- Hf6TcV5 (space group Immm): ML-DFT-r2SCAN D_calc 10.8 g/cc
- TaReGe4Mo2N10 (space group #187): ML-DFT-r2SCAN D_calc 8.12 g/cc
- BaBiO2Br (space group #126): ML-r²SCAN+U D_calc 6.51 g/cc
- NbBe8Sn7As16 (space group #82): ML-r²SCANh D_calc 5.13 g/cc